YRh2 on InGaP2(001); ML-r2SCAN with HSE06 band edges (remark: this method failed a lab check); electron barrier: 0.6 eV
fcc rhodium, Ge in dilute solid solution; ML-r²SCAN; heat of solution from its element: -0.8 eV
KNaY2P4S12 (P-1), (10-1) facet; ML-r2SCAN+U+rVV10; ionization energy: 6.0 eV
Ba6Zn6ZrS14 (I4/mcm); ML-r2SCAN+rVV10; mean electron effective mass: 1.7 m_e
Pt3CuInBi2Sb (P3m1); ML-r²SCAN; formation energy: -0.3 eV/atom
K6UO6 (R-3m); ML-r²SCAN; mean lattice thermal conductivity with one isotope of each element at 300 K by the Boltzmann equation in r2SCAN: 2.1 W/(m K)
Sr2PtWO6 (P21/c); ML-r²SCAN (remark: without LO-TO splitting); highest zone-center phonon frequency: 820 cm-1
Cs2Zn3Ni6Sn5Pt4 (C2/m), (001) facet; ML-r²SCAN; surface energy: 0.1 J/m2
InSb2Ir3Se9 (P4/mmm); ML-DFT-LDA; shear modulus: 38 GPa
Rb2NiSe3 (I4/mmm), (110) facet; ML-r²SCAN; work function: 3.7 eV
AuAl2(111) contact to 1L BiOCl; ML-r2SCAN+rVV10 with HSE06 band edges (remark: this method failed a lab check); electron barrier: -0.4 eV
TiV5Mo4 (P4/mmm), (001) facet; ML-RPBE; adsorption energy of O by RPBE: -2.5 eV